At the ML-HSE06 + spin-orbit coupling level, the junction between Si0.21875Ge0.78125 and Si0.9375Ge0.0625 (substrate: Si(110)) (remark: this method failed a lab check) shows an Ev(Si0.21875Ge0.78125) - Ev(Si0.9375Ge0.0625) of 0.78 eV.

At the ML-r²SCAN level, BeWO4 (space group P4/n) (for T = 300 K) shows a phonon thermal conductivity of the isotopically pure crystal of 6.9 W/mK.

At the ML-r²SCAN level, Ba3Sr3P4O16 (space group P1) shows a static relative permittivity of 11.6.

According to ML-r²SCAN+rVV10, quasi-harmonic to first order, ordered CaTe0.5S0.5 (space group P1) has an average linear CTE at 300 K (r2SCAN) of 13.8 10⁻⁶/K.

At the ML-r²SCAN with HSE06's shift level, a-Si34Ta36Se30 (remark: a learned potential made the glass; this method failed a lab check) shows an estimated Eg (Tauc) of 2.15 eV.

At the ML-r²SCAN level, MgScBS4 (space group I-4) shows a static relative permittivity of 9.8.

According to ML-RPBE, the (201) surface of Lu2Pd2Rh (space group P4/mbm) has a RPBE ΔE_ads(*H) of -0.54 eV.

At the ML-r²SCAN level, the (10-10) facet of La3Ge2 (space group R-3) shows a vacuum work function of 2.85 eV.

At the ML-r²SCAN level, amorphous Nb29Mo28Hf22Y21 oxide (remark: a learned potential made the glass) shows a static dielectric constant of 17.3.

At the ML-r²SCAN with HSE06 band edges level, RhGe on ZnS(110) (remark: this method failed a lab check) shows an n-SBH of 1.63 eV.

According to ML-r²SCAN+rVV10, NbTiS (space group P4/nmm) has an estimated bandgap of 0.00 eV.

At the ML-r²SCAN level, amorphous 41.7ZnO-39.3SnO2-19Ga2O3 (mol%) (remark: a learned potential made the glass) shows a static dielectric constant of 13.6.

At the ML-r²SCAN with HSE06 band edges level, the 6H-SiC(0001)/PdTe interface (remark: this method failed a lab check) shows an n-SBH of 0.99 eV.

According to ML-HSE06 + spin-orbit coupling, InAs/In0.6875Ga0.3125As0.6875Sb0.3125 on InP(001) (remark: this method failed a lab check) has an Ec(In0.6875Ga0.3125As0.6875Sb0.3125) - Ec(InAs) of 0.21 eV.

At the ML-HSE06 level, SrMo4O8(PO4)2 (space group I-42m) shows an electronic dielectric constant of 3.58.

According to ML-r²SCAN and r²SCAN+rVV10, K4Ti3SiBi4S16 (space group Fmm2) has a static relative permittivity of 28.9.